Estimates from a network trained on simulations for materials that may not exist:

With ML-r²SCAN+rVV10 with HSE06 band edges, we obtain for Fm-3m BaO (100) deposited on F-43m InSb (100) a valence-band offset (BaO minus InSb) of -2.22 eV.